Task: estimate the ML-r2SCAN+U result for HfCoTl₄O₆ (C2/m).
Answer: shear modulus 19.5 GPa

Q: What does ML-r2SCAN and PBEsol+U give for VCa₆O₅ (P6₃/mcm)?
A: The static dielectric constant ε_0 is 15.6.

Task: estimate the ML model of a dielectric-dependent hybrid+SOC result for the Sr₀.₅Pb₀.₅SnO₃/LaSc₀.₂₅Y₀.₇₅O₃ interface, (001) orientation, at the in-plane lattice constant of Sr₀.₅Pb₀.₅SnO₃ (remark: this method failed a lab check).
Answer: valence band step from LaSc₀.₂₅Y₀.₇₅O₃ to Sr₀.₅Pb₀.₅SnO₃ 0.44 eV

Task: estimate the ML-r2SCAN+rVV10 result for Sn₄KCs₇Br₂₀F₄ (I4mm).
Answer: m_h* 2.18 m_e

Q: What does ML-HSE06 hybrid DFT give for MoKO₂F (P6̄m2)?
A: The predicted energy band gap is 1.15 eV.

Q: What does ML-HSE06 hybrid DFT give for a substitutional aluminum impurity at the magnesium site in Zn₂MgS₃ (Imm2) (remark: further charges may be stable)?
A: The charge-state transition level (0/+) referenced to the VBM is 3.66 eV.

Q: What does ML-r2SCAN with hybrid band edges give for the a-DyInO₃/4H-SiC interface (remark: a learned potential made the glass; this method failed a lab check; 4f levels left out)?
A: The CBO (barrier for electrons) is -1.44 eV.

Task: estimate the ML-r2SCAN meta-GGA result for MoAm₆O₁₂ (R3̄).
Answer: formation energy -3.08 eV atom⁻¹

Q: What does ML-r2SCAN on a learned potential's paths give for migration of the fluorine vacancy in Rb₂Bi₂Te₃O₉F₂ (Cm) (ion charge: -1, path: the easiest)?
A: The migration energy barrier is 0.54 eV.

Task: estimate the ML-r2SCAN+rVV10 result for monolayer GeS on Ni(100).
Answer: unrelaxed work of separation W_sep 3.51 J/m2

Task: estimate the ML model of the study of adsorption in HSE06 (starting from r2SCAN+rVV10's structures) result for the Sn₄Pb₂SrBa₂(010) surface (Cmmm).
Answer: H adsorption energy (HSE06) 0.22 eV

Task: estimate the ML model of a dielectric-dependent hybrid+SOC result for the CaSnO₃/CaTiO₃ interface, (001) orientation, at the in-plane lattice constant of LaScO₃ (remark: this method failed a lab check).
Answer: conduction band step from CaSnO₃ to CaTiO₃ -0.12 eV

Task: estimate the ML-HSE06 hybrid DFT result for the CdAs₄(102) surface (P2₁/c) (from the bulk band edges).
Answer: VBM depth below vacuum 4.56 eV

Q: What does ML-r2SCAN+rVV10 give for Fe(110)/MoTe₂ monolayer?
A: The unrelaxed work of separation W_sep is 1.43 J/m2.

Q: What does an ML model of a learned potential give for Te₂₁As₁₇Se₆₂ glass?
A: The density is 4.60 g/cm^3.

Task: estimate the ML-r2SCAN+rVV10 result for the AgRuRb₄Sb₂(112) surface (P4̄m2).
Answer: surface energy σ 0.29 J/m2